ML-r2SCAN predicts that olivine iron silicon sulfide has a largest phonon DOS gap of 98 1/cm.
ML-r2SCAN+rVV10 gives K<sub>3</sub>SmBr<sub>6</sub> (R-3) a largest phonon DOS gap of 16 1/cm.
ML-r2SCAN predicts that SrThN<sub>2</sub> (Pnma) has a largest phonon DOS gap of 7 1/cm.
ML-r2SCAN gives Sr<sub>6</sub>Bi<sub>3</sub>P (P2<sub>1</sub>/c) a largest phonon DOS gap of 42 1/cm.
ML-r2SCAN gives chromium trioxide (P2<sub>1</sub>/c) a largest phonon DOS gap of 286 1/cm.
ML-r2SCAN gives Ba<sub>2</sub>CuO<sub>2</sub>F<sub>2</sub> (I4/mmm) a largest phonon DOS gap of 0 1/cm.
ML-r2SCAN+rVV10 gives HfV<sub>2</sub>In<sub>2</sub>GeTe<sub>12</sub> (P4<sub>2</sub>/mmc) a largest phonon DOS gap of 17 1/cm.
ML-r2SCAN gives Ca<sub>2</sub>Sb (P4/nmm) a largest phonon DOS gap of 0 1/cm.
ML-r2SCAN+rVV10 predicts that LaScBr<sub>6</sub> (C2) has a largest phonon DOS gap of 33 1/cm.
ML-r2SCAN predicts that SrCu<sub>3</sub>O<sub>4</sub> (Cmmm) has a largest phonon DOS gap of 13 1/cm.
ML-r2SCAN gives Sr<sub>2</sub>Ca<sub>5</sub>Sn<sub>3</sub>Pb (Imm2) a largest phonon DOS gap of 7 1/cm.
ML-r2SCAN predicts that Nd(SeH)<sub>2</sub>Br (P2<sub>1</sub>/m) has a largest phonon DOS gap of 2326 1/cm.